These notes report only estimates from a machine-learned model of what the named methods would give, not calculations or measurements. Some random noise has been added.

Within ML-predicted hybrid DFT (HSE06), the pairing energy (positive means attraction) for neutral pair from neutral constituents for the H_C–Pd_Si pair in 4H-SiC comes to 3.8 eV.
Q: What is the ML-predicted DFT (r2SCAN) relaxed work of separation (cost per unit area of detaching the film, with the impurity on the more favourable face) for the Co(0001)-on-TaN-terminated Ta2N(-12-11) (ε-Fe2N structure) interface carrying phosphorus at an areal density of 6.9 nm^-2 (remark: not checked against measurements)? A: 4.00 J m-2.
The ML-predicted DFT (r2SCAN) value of the dopant segregation energy (best interface site relative to the semiconductor interior, negative if the interface is preferred) for the C_i defect at the interface between Fe3Si and Si(111) (remark: an idealized interface) is -1.8 eV.
Next is Al on Ge's site next to Na on Ge's site in zinc-blende SiGe (F-43m, an ordered alloy), where ML-predicted hybrid DFT (HSE06) puts the association energy (positive = bound) for neutral pair from neutral constituents at 0.51 eV.
This section concerns an extra molybdenum atom between lattice sites at the Er5Si3 (Mn5Si3 type)/Si(111) interface (remark: an idealized interface), whose interface segregation energy (lowest-energy interface site minus semiconductor bulk site) in ML-predicted DFT (r2SCAN) is -1.6 eV.
Applied to zinc substituting for Ge at the junction of Mo3Ge (A15) and Ge(110) (remark: an idealized interface), ML-predicted DFT (r2SCAN) gives the best-site segregation energy (interface minus semiconductor interior) as -1.07 eV.
[ML-predicted DFT (r2SCAN)] The interfacial dopant segregation energy for bismuth at a site normally held by Si at the interface that Si(100) forms with amorphous La0.8Si0.2O1.6 (remark: an idealized interface; a learned potential made the glass) is 0.1 eV.
The predicted Eb (neutral defects, isolated defects minus complex) for the Ag-Zn pair (Ag_Ca–Zn_i) in cubic CaF2, using ML-predicted hybrid DFT (HSE06), is 7.37 eV.
Note that the ML-predicted DFT (r2SCAN) interfacial dopant segregation energy for the amorphous Sc0.8Y0.2O1.5/Si(100) interface with interstitial titanium (remark: an idealized interface; a learned potential made the glass) is -0.28 eV.
ML-predicted DFT (r2SCAN) | interstitial ruthenium at an interface site in the W (bcc)/Ge(110) stack (remark: an idealized interface) | minimum segregation energy (interface minus semiconductor interior, at the most favourable site) | about -3.27 eV
Next is a complex of nitrogen at an interstitial site and tungsten at an interstitial site in germanium (Ge), where ML-predicted hybrid DFT (HSE06) puts the binding energy (isolated defects minus complex) for neutral pair from neutral constituents at 2.4 eV.
For a system consisting of a nearest-neighbor Hf_i–Sb_O pair in cubic yttrium oxide, the ML-predicted hybrid DFT (HSE06) binding energy (positive if they attract) (between neutral defects) is 4.2 eV.
For a B_{Si}-Cl_{Si} pair in Si, the pair binding energy (energy released on pairing) for neutral defects at the ML-predicted hybrid DFT (HSE06) level of theory is about 1.46 eV.
